Estimates for ideal, clean interfaces

| Formula | Method | Remark | W_sep [J m-2] |
|---|---|---|---|
| YPt3 (111) [Pm-3m]/ThRh3 (111) [Pm-3m] junction | estimated r2SCAN+rVV10 | - | 4 |
| LaTe (100) [Fm-3m]/HfB2 (0001) [P6/mmm] junction | estimated r2SCAN+rVV10 | - | 2.6 |
| LiPb (01-12) [R-3m]/HfSi (210) [Pnma] junction | estimated r2SCAN+rVV10 | - | 1.4 |
| WSi2 (110) [I4/mmm]/RuO2 (100) [P42/mnm] junction | estimated r2SCAN+rVV10 | - | 3 |
| La2O2Te (102) [I4/mmm]/RbHoS2 (10-11) [R-3m] junction | estimated r2SCAN+rVV10 | - | 0.8 |
| Fm-3m Ag(100) on Fm-3m Ac(111) | estimated r2SCAN+rVV10 | - | 2 |
| ZrSi (001) [Cmcm]/HfZrO4 (101) [P-1] [baddeleyite (-101)] junction | estimated r2SCAN+rVV10 | this method failed a lab check: work of separation | 1.8 |
| ZnRh2O4 (100) [Fd-3m]/NdOBr (001) [P4/nmm] junction | estimated r2SCAN+rVV10 | - | 1.1 |
| Pd4S (100) [P-421c]/LaTaO4 (100) [P21/c] junction | estimated r2SCAN+rVV10 | this method failed a lab check: work of separation | 1.2 |
| YRh2 (111) [Fd-3m]/MoSi2 (110) [I4/mmm] junction | estimated r2SCAN+rVV10 | - | 3.5 |
| LaRu2 (100) [Fd-3m]/Ca4Sb2O (001) [I4/mmm] junction | estimated r2SCAN+rVV10 | this method failed a lab check: work of separation | 1.4 |
| Be (0001)/α-MoB-structured MoB (112) interface | estimated r2SCAN+rVV10 | this method has passed no lab check, and failed one on pairs that react | 3.6 |
| PrH2 (111) [Fm-3m]/SrGeTeO6 (11-20) [P312] junction | estimated r2SCAN+rVV10 | this method failed a lab check: work of separation | 2.3 |
| SrRuO3 (010) [Pnma]/Be (0001) [P63/mmc] junction | estimated r2SCAN+rVV10 | - | 3.3 |
| LaRh2 (100) [Fd-3m]/Y3TaO7 (010) [C2221] junction | estimated r2SCAN+rVV10 | this method failed a lab check: work of separation | 2.3 |
| Fd-3m ZnAl2S4(110) on P-4m2 InGaP2(100) [zincblende (110)] | estimated r2SCAN+rVV10 | - | 0.7 |
| Sc (0001)/wolframite-structured InTaO4 (010) interface | estimated r2SCAN+rVV10 | this method failed a lab check: a work of adhesion's change between two substrates | 3.4 |
| YbIn (111) [Pm-3m]/InSb (100) [F-43m] junction | estimated r2SCAN+rVV10 | this method failed a lab check: work of separation | 1.5 |
| Au (001)/scheelite-structured BaWO4 (001) interface | estimated r2SCAN+rVV10 | this method failed a lab check: a work of adhesion's change between two substrates | 0.5 |
| IrGe4 (0001) [P3121]/InN (0001)A [P63mc] junction | estimated r2SCAN+rVV10 | this method failed a lab check: work of separation | 2.8 |
| NdSe (100) [Fm-3m]/Ba3MgNb2O9 (01-11) [P-3m1] junction | estimated r2SCAN+rVV10 | this method failed a lab check: work of separation | 2.1 |
| Y3Ge5 (010) [Fdd2]/CaBr2 (010) [Pnnm] junction | estimated r2SCAN+rVV10 | this method failed a lab check: work of separation | 0.6 |
| ThGe (100) [Fm-3m]/YH2 (110) [Fm-3m] junction | estimated r2SCAN+rVV10 | - | 1.5 |
| Pd (111) [Fm-3m]/NiSi (011) [Pnma] junction | estimated r2SCAN+rVV10 | - | 4.1 |